Q: What does ML-DFT (r2SCAN) give for a-Hf-Al-O-N (cation ratio Hf:Al = 61:39, N/(N+O) = 0.22) (remark: a learned potential made the glass)?
A: The static dielectric constant is 17.0.

Task: estimate the ML-DFT (r2SCAN) result for a ZrNi₂Si₂ contact on F-terminated diamond(001).
Answer: interfacial energy -2.21 J/m2

Q: What does an ML model of a dielectric-dependent hybrid + spin-orbit coupling give for β-(Al₀.₃₇₅Ga₀.₆₂₅)₂O₃/β-Al₀.₇₅In₀.₂₅GaO₃, (−201) orientation, at the in-plane lattice constant of β-Al₀.₂₅Ga₁.₇₅O₃ (remark: this method failed a lab check)?
A: The conduction band offset E_c(β-Al₀.₇₅In₀.₂₅GaO₃) − E_c(β-Al₀.₇₅Ga₁.₂₅O₃) is -0.07 eV.

Task: estimate the ML-DFT (r2SCAN) result for Ir₄PaTi₃ (#139).
Answer: E_f -0.88 eV/atom

Task: estimate the ML-DFT (r2SCAN) result for SnAuAg₆ (#187).
Answer: plasma energy ħω_p 6.17 eV

Q: What does ML-r²SCAN+rVV10 give for hexagonal Zr(10-10)/rhombohedral BaGeF₆(10-10) (remark: this method failed a lab check)?
A: The work of separation is 1.72 J/m2.

Q: What does an ML model of a dielectric-dependent hybrid + spin-orbit coupling give for β-Al₀.₂₅In₀.₂₅Ga₁.₅O₃/β-(Al₀.₇₅Ga₀.₂₅)₂O₃, (010) orientation, at the in-plane lattice constant of β-Ga₂O₃ (remark: this method failed a lab check)?
A: The conduction band offset E_c(β-Al₁.₅Ga₀.₅O₃) − E_c(β-Al₀.₂₅In₀.₂₅Ga₁.₅O₃) is 1.47 eV.

Q: What does an ML model of the study of adsorption in HSE06+D4 (starting from r²SCAN's structures) give for the (10-17) Pd₂Ca₃ surface (#148)?
A: The H adsorption energy (HSE06+D4) is -0.65 eV.